Neural-network predictions for real and hypothetical materials (not simulated directly):

Compound  Symmetry  Case  Theory  Remark  Result
rhombohedral YInTeSe  R3m  interstitial Te, at the defect's most favorable μ limit  ML-r2SCAN+rVV10 with HSE06 band edges  further charges may be stable  formation energy ΔE_f with the Fermi level at the center of the bandgap 1.27 eV
monoclinic Ag2Ga2SeS3  C2  Mg substitutional on Ga  an ML model of the study of a defect (r2SCAN, against HSE06's band edges)  further charges may be stable  E_form (mid-gap Fermi level, growth conditions favoring the defect) 0.43 eV
Bi2O2Te  I4/mmm  interstitial Cl  an ML model of the study of a defect (r2SCAN, against HSE06's band edges)  further charges may be stable  E_form (mid-gap Fermi level, growth conditions favoring the defect) 2.60 eV
orthorhombic Co3VSe2S2  Cmm2  Co-on-vanadium antisite defect, at the defect's most favorable μ limit  ML-r2SCAN with HSE06 band edges  further charges may be stable  formation energy ΔE_f with the Fermi level at the center of the bandgap 0.98 eV
tetragonal Ba3In2O6  I4/mmm  Tb substitutional on In, at the defect's most favorable μ limit  ML-r2SCAN with HSE06 band edges  further charges may be stable  formation energy ΔE_f with the Fermi level at the center of the bandgap 0.11 eV
monoclinic Li3AlHfO5  Cm  In substitutional on Hf  an ML model of the study of a defect (r2SCAN, against HSE06's band edges, with one trapped carrier's self-interaction removed)  further charges may be stable  E_form (mid-gap Fermi level, growth conditions favoring the defect) -0.48 eV
monoclinic MoSeBr  P21  interstitial H atom  an ML model of the study of a defect (r2SCAN+rVV10, against HSE06's band edges)  further charges may be stable  E_form (mid-gap Fermi level, growth conditions favoring the defect) 1.75 eV
triclinic BaY4InBiS10  P1  S-on-In antisite defect, at the defect's most favorable μ limit  ML-r2SCAN+rVV10 with HSE06 band edges  further charges may be stable  formation energy ΔE_f with the Fermi level at the center of the bandgap 1.43 eV
TlVO(SO4)2  P212121  Si on V's site, in the growth that favours it most  ML-r2SCAN with HSE06 band edges  further charges may be stable  formation energy ΔE_f with the Fermi level at the center of the bandgap 2.54 eV
hexagonal KZnP  P63/mmc  interstitial Be atom  an ML model of the study of a defect (r2SCAN, against HSE06's band edges)  further charges may be stable  E_form (mid-gap Fermi level, growth conditions favoring the defect) 2.60 eV
triclinic Ba2Gd4Y2MgZn3O15  P-1  Ni substitutional on Ba, at the defect's most favorable μ limit  ML-r2SCAN with HSE06 band edges  further charges may be stable  formation energy ΔE_f with the Fermi level at the center of the bandgap 1.96 eV
monoclinic BiB3O6 (BIBO)  P21/c  interstitial H atom, at the defect's most favorable μ limit  ML-r2SCAN with HSE06 band edges  further charges may be stable  formation energy ΔE_f with the Fermi level at the center of the bandgap 0.77 eV
tetragonal Hg2Cd2ZnSe5  I-4m2  interstitial H atom  an ML model of the study of a defect (r2SCAN+rVV10, against HSE06's band edges)  further charges may be stable  E_form (mid-gap Fermi level, growth conditions favoring the defect) 0.98 eV
chalcopyrite magnesium germanium diarsenide  -  Ge-on-As antisite defect  an ML model of the study of a defect (r2SCAN, against HSE06's band edges)  further charges may be stable  E_form (mid-gap Fermi level, growth conditions favoring the defect) 1.26 eV
Nb2MoO8  P1  N on O's site, in the growth that favours it most  ML-r2SCAN with HSE06 band edges  further charges may be stable  formation energy ΔE_f with the Fermi level at the center of the bandgap 3.95 eV
Pb3Ti2O7  Fmm2  Yb on Pb's site, in the growth that favours it most  ML-r2SCAN with HSE06 band edges  further charges may be stable  formation energy ΔE_f with the Fermi level at the center of the bandgap 0.54 eV
monoclinic Sr3Ga2As4  C2/c  Li substitutional on Sr, at the defect's most favorable μ limit  ML-r2SCAN+rVV10 with HSE06 band edges  further charges may be stable  formation energy ΔE_f with the Fermi level at the center of the bandgap 0.21 eV
orthorhombic CsTbZnSe3  Cmcm  interstitial H atom, at the defect's most favorable μ limit  ML-r2SCAN+rVV10 with HSE06 band edges  further charges may be stable  formation energy ΔE_f with the Fermi level at the center of the bandgap 1.93 eV
Zn2SnO4  Imma  interstitial Pd  an ML model of the study of a defect (r2SCAN, against HSE06's band edges)  further charges may be stable  E_form (mid-gap Fermi level, growth conditions favoring the defect) 2.35 eV
monoclinic Rb2Mo2O7 (rubidium dimolybdate)  Cm  vacant O site  an ML model of the study of a defect (r2SCAN, against HSE06's band edges)  further charges may be stable  E_form (mid-gap Fermi level, growth conditions favoring the defect) 0.18 eV
monoclinic Cu6Zn3Sn3Se4S8  Cm  interstitial H atom  an ML model of the study of a defect (r2SCAN, against HSE06's band edges)  further charges may be stable  E_form (mid-gap Fermi level, growth conditions favoring the defect) 1.42 eV
SrO  Fm-3m  interstitial H, in the growth that favours it most  ML-r2SCAN with HSE06 band edges  further charges may be stable  formation energy ΔE_f with the Fermi level at the center of the bandgap 1.16 eV
monoclinic NdCuS2  P21/c  Mn substitutional on Cu, at the defect's most favorable μ limit  ML-r2SCAN with HSE06 band edges  further charges may be stable  formation energy ΔE_f with the Fermi level at the center of the bandgap 0.62 eV
orthorhombic ScInS3  Cmc21  vanadium substitutional on Sc, at the defect's most favorable μ limit  ML-r2SCAN+rVV10 with HSE06 band edges  further charges may be stable  formation energy ΔE_f with the Fermi level at the center of the bandgap 0.50 eV
triclinic C18H14BrN  P1  vacant N site, at the defect's most favorable μ limit  ML-r2SCAN with HSE06 band edges  further charges may be stable  formation energy ΔE_f with the Fermi level at the center of the bandgap 1.64 eV
tetragonal ordered Hf0.75Zr0.25O2  I-42m  Pt substitutional on Zr, at the defect's most favorable μ limit  ML-r2SCAN with HSE06 band edges  further charges may be stable  formation energy ΔE_f with the Fermi level at the center of the bandgap 1.08 eV
cubic Ca6Sn2O  Fm-3m  interstitial H atom  an ML model of the study of a defect (r2SCAN, against HSE06's band edges)  further charges may be stable  E_form (mid-gap Fermi level, growth conditions favoring the defect) 0.32 eV
cubic Sc2GeS4  Fd-3m  Zn substitutional on Ge, at the defect's most favorable μ limit  ML-r2SCAN+rVV10 with HSE06 band edges  further charges may be stable  formation energy ΔE_f with the Fermi level at the center of the bandgap 0.17 eV
Cu2MnSnTe4  I-42m  Mn on Cu's site, in the growth that favours it most  ML-r2SCAN with HSE06 band edges  further charges may be stable  formation energy ΔE_f with the Fermi level at the center of the bandgap 0.37 eV
monoclinic Sb2AsS2  C2/m  interstitial Zn atom  an ML model of the study of a defect (r2SCAN+rVV10, against HSE06's band edges)  further charges may be stable  E_form (mid-gap Fermi level, growth conditions favoring the defect) 1.78 eV
cubic CdS (cadmium monosulfide)  F-43m  interstitial H atom  an ML model of the study of a defect (r2SCAN, against HSE06's band edges)  further charges may be stable  E_form (mid-gap Fermi level, growth conditions favoring the defect) 1.17 eV
rhombohedral HfS2 (hafnium(IV) sulfide)  R-3m  N substitutional on S, at the defect's most favorable μ limit  ML-r2SCAN+rVV10 with HSE06 band edges  further charges may be stable  formation energy ΔE_f with the Fermi level at the center of the bandgap 1.12 eV